crystal  method  unrelaxed work of separation [J/m²]
RuAl(110)/1L-WSi<sub>2</sub>N<sub>4</sub> junction  ML-r2SCAN+rVV10  0.4
As(01-12)/1L-BiOBr junction  ML-r2SCAN+rVV10  0.3